BaAl2Ga [R3m] by ML-r2SCAN => ΔH$_f$ -0.3 eV per atom
Cr/Si(110) Schottky junction by ML-r²SCAN with HSE06 band edges (remark: this method failed a lab check) => electron Schottky barrier 0.4 eV
Sr6Zr2SnO10S2 [P-1] by ML-HSE06 => estimated E$_{gap}$ 4.2 eV
amorphous Ge75Ga25 oxide by ML-r2SCAN (remark: a learned potential made the glass) => zero-frequency dielectric constant 7.0
a-Si$_{0.54}$Y$_{0.25}$Ta$_{0.21}$O$_{1.37}$N$_{0.41}$ by ML-HSE06 (remark: a learned potential made the glass) => estimated bandgap with tail states 4.0 eV
CaRuCl$_6$ [C2/m] by ML-r²SCAN+rVV10 => electron effective mass 13 mₑ
La$_6$(NH$_2$)$_2$As$_5$ [P2$_1$/c] by ML-r2SCAN => ΔH$_f$ -1.3 eV per atom
Ru3W on amorphous HfSiO4 with 7 O/nm² between them by ML-r2SCAN (remark: a learned potential made the glass) => unrelaxed work of separation 1.2 J/m²
P$_4$Se$_4$ [I-42m], vacant phosphorus site, at the allowed chemical potentials that minimize its formation energy by ML-r²SCAN with HSE06 band edges (remark: further charges may be stable) => defect formation energy at mid-gap 1.1 eV
Sr$_2$LaTaO$_6$ [P2$_1$/c] by ML-r2SCAN => electronic part of the relative permittivity (ε$_{el}$) 4.1
Ga$_3$Lu on a-Al$_2$O$_3$ by ML-r2SCAN (remark: a learned potential made the glass) => unrelaxed work of separation 1.4 J/m²
Rb$_2$ZnOs$_2$I$_{14}$ [P2$_1$] by ML-r²SCAN+rVV10 => electron effective mass 3 mₑ
Zn$_2$As$_2$Se$_6$ [C2/m] by ML-r²SCAN+rVV10 (remark: without LO-TO splitting) => highest optical phonon frequency at Γ 301 1/cm
VWSiP [Pmn2$_1$], (120) surface plane by ML-r²SCAN+rVV10 => WF 4.6 eV
BaMnAsF [P4/nmm] by ML-r2SCAN => effective hole mass 0.8 mₑ
CaPdZn [C2/m], (010) surface by ML-r2SCAN => specific surface energy 1.0 J/m²
CaSe(100) on top of rhombohedral Al$_2$O$_3$(01-12) by ML-r²SCAN+rVV10 with HSE06 band edges => barrier height for holes going from CaSe to Al$_2$O$_3$ 3.0 eV
Ag3Sn2Ge3P6 [I-43m], Sb on P's site by ML-r²SCAN with HSE06 band edges (remark: further charges may be stable) => acceptor level (0/−) above E$_v$ 0.5 eV
PbIn$_2$O$_5$ [Cmcm] by ML-r2SCAN => electron effective mass 0.20 mₑ
a-P$_{27}$Te$_{40}$S$_{33}$ (at.%) by ML-r²SCAN with HSE06's shift (remark: a learned potential made the glass; this method failed a lab check) => estimated Tauc-plot optical bandgap 0.9 eV
LiVO3·H2O [P1], neutral Li vacancy, Li-rich by ML-r2SCAN => E$_{form}$ 5.8 eV
AlCuSn$_3$N$_2$O$_{12}$ [P4/nmm] by ML-r²SCAN+U and HSE06 => static dielectric constant κ 13
Tb$_2$Ti$_2$O$_5$S$_2$ [I4/mmm], vanadium on the terbium site by ML-r²SCAN with HSE06 band edges (remark: further charges may be stable; 4f levels left out) => donor level (+/0) above E$_v$ 0.4 eV
Tl$_9$O$_{10}$ [P-1] by ML-r²SCAN+U => electron effective mass 0.9 mₑ
Mg8Tl6HSi6O26F [P1] by ML-r2SCAN => G 31 GPa
a-Si$_{61}$C$_{21}$N$_{18}$ (mass density 2.785 g cm⁻³) by ML-r²SCAN+rVV10 (remark: a learned potential made the glass) => elastic modulus (E) 214 GPa
monolayer Bi2Se3 on NiSi2(110) by ML-r²SCAN+rVV10 with HSE06 band edges (remark: this method failed a lab check) => electron Schottky barrier -0.7 eV
a-Hf$_{0.41}$Si$_{0.39}$La$_{0.2}$O$_{1.53}$N$_{0.25}$ by ML-r²SCAN with HSE06's shift (remark: a learned potential made the glass; this method failed a lab check) => estimated Tauc-plot optical bandgap 4.7 eV
CaP$_4$ [P2$_1$/c] by ML-r²SCAN+rVV10 => G 27 GPa
KInP2O7 [P63/mmc] by ML-r2SCAN => electron effective mass 0.5 mₑ
YScSe$_3$ [C2/m], cobalt on the scandium site, at the allowed chemical potentials that minimize its formation energy by ML-r²SCAN+rVV10 with HSE06 band edges (remark: further charges may be stable) => defect formation energy at mid-gap 1.1 eV
Rh(001) on top of LaGaO$_3$(010) by ML-r²SCAN+rVV10 with HSE06 band edges => electron Schottky barrier 3.0 eV